All results below come from a machine-learned surrogate that estimates what the named method would give; none is a calculation or measurement. Some random noise has been added.

If estimated HSE06 is used for F incorporated on the O sublattice neighboring interstitial N (F_O–N_i) in anatase (O2Ti), the resulting binding energy of the complex (positive = bound) for neutral pair from neutral constituents is 2.1 eV.
The estimated HSE06 neutral complex binding energy for a complex of one H atom adsorbed on the sheet and the W adatom at nearest-neighbour separation in 1L-MoTe2 is about 1.2 eV.
System: a S_i-Bi_F pair in cubic CaF2 (No. 225); functional: estimated HSE06; binding energy (positive if they attract) (between neutral defects): about 4.9 eV.
The predicted binding energy E_b for neutral defects (positive = bound) for the lithium-tantalum pair (Li_Sc–Taᵢ) in cubic Sc₂O₃, using estimated HSE06, is 7.12 eV.
